{"formula": "Ag2Al2TeSe3", "sg": "C2", "case": "Fe on Al's site", "xc": "ML-DD-RSH-CAM", "remark": "further charges may be stable", "trap level Et − Ev (0/−) [eV]": 0.98}
{"formula": "CaMgSi", "sg": "Pnma", "case": "La on Ca's site", "xc": "ML-HSE06", "remark": "further charges may be stable", "trap level Et − Ev (+/0) [eV]": 0.26}
{"formula": "amorphous Cu81W19 oxide", "xc": "ML-r2SCAN with HSE06's shift", "remark": "a learned potential made the glass; this method failed a lab check", "predicted Tauc band gap [eV]": 3.55}
{"formula": "Fm-3m Ag(110) on I4/mmm Ba4Sb2O(001)", "xc": "ML-r2SCAN+rVV10 with HSE06 band edges", "remark": "this method failed a lab check", "n-type Schottky barrier height [eV]": 0.19}
{"formula": "Mg2S2Cl3", "sg": "P-1", "case": "at 300 K", "xc": "ML-r2SCAN", "κ_lat without phonon-isotope scattering [W m-1 K-1]": 2.72}
{"formula": "BiAl2Sb", "sg": "I-42d", "xc": "ML-r2SCAN+rVV10", "remark": "without LO-TO splitting", "top zone-centre optical mode [cm^-1]": 327}
{"formula": "K6Sn3Sb2Pd4Se18", "sg": "Pc", "case": "(010) surface", "xc": "ML-r2SCAN+rVV10", "ionization potential (IP) [eV]": 4.81}
{"formula": "AlGaLi2O4", "sg": "C2/c", "xc": "ML-r2SCAN", "formation energy from the elements [eV atom⁻¹]": -2.56}
{"formula": "trigonal lanthanum oxide (0001)/hexagonal molybdenum disulfide (0001) heterojunction", "xc": "ML-r2SCAN+rVV10 with HSE06 band edges", "hole barrier from La2O3 into MoS2 [eV]": -0.79}
{"formula": "InRh2NiC", "sg": "P4/mmm", "xc": "ML-r2SCAN", "formation energy from the elements [eV atom⁻¹]": -0.12}
{"formula": "Sc2NbZn3Ni5", "sg": "P1", "case": "(010) surface", "xc": "ML-r2SCAN", "r2SCAN Ead(OH) [eV]": -2.04}
{"formula": "Fe12LaSi4Ge3", "sg": "Pm", "xc": "ML-r2SCAN+rVV10", "formation energy from the elements [eV atom⁻¹]": -0.20}
{"formula": "a-Al2O3/FeIr interface, interfacial oxygen 4.5 nm⁻²", "xc": "ML-r2SCAN", "remark": "a learned potential made the glass", "rigid work of separation [J m-2]": 1.90}
{"formula": "AlInAu3Ca", "sg": "F-43m", "xc": "ML-r2SCAN", "predicted band gap [eV]": 0.00}
{"formula": "a-Al2O3/crystalline Hf3YN4 interface, interfacial oxygen 7 nm⁻²", "xc": "ML-r2SCAN", "remark": "a learned potential made the glass; this method failed a lab check", "effective work function [eV]": 4.47}
{"formula": "SSbO6", "sg": "C2", "xc": "ML-r2SCAN+rVV10", "predicted band gap [eV]": 1.62}
{"formula": "(110)-oriented ZnCa3O4 surface", "sg": "Pmn21", "xc": "ML-r2SCAN+rVV10", "surface energy γ [J m-2]": 0.94}
{"formula": "VNi4Sb4", "sg": "P63/mmc", "xc": "ML-r2SCAN", "formation energy from the elements [eV atom⁻¹]": -0.18}
{"formula": "C49-type titanium disilicide (111)/copper (001) interface", "xc": "ML-r2SCAN+rVV10", "remark": "this method failed a lab check", "interfacial cleavage energy [J m-2]": 2.85}
{"formula": "Si", "sg": "Cmcm", "case": "substitutional tellurium dopant, at the chemical potential limit most favorable to the defect", "xc": "ML-r2SCAN with HSE06 band edges", "remark": "further charges may be stable", "midgap formation energy [eV]": 1.90}
{"formula": "Pm-3m MgAg(100) on I4/m Ba2CaWO6(110)", "xc": "ML-r2SCAN+rVV10 with HSE06 band edges", "remark": "this method failed a lab check", "n-type Schottky barrier height [eV]": 0.24}
{"formula": "a-ZrO2/crystalline Zr3Be interface", "xc": "ML-r2SCAN", "remark": "a learned potential made the glass", "rigid work of separation [J m-2]": 4.29}
{"formula": "Hf4Cr3Li2Si3O24", "sg": "C2", "xc": "ML-r2SCAN", "K0 [GPa]": 74}
{"formula": "AuEuP", "sg": "P63/mmc", "xc": "ML-r2SCAN", "K0 [GPa]": 76}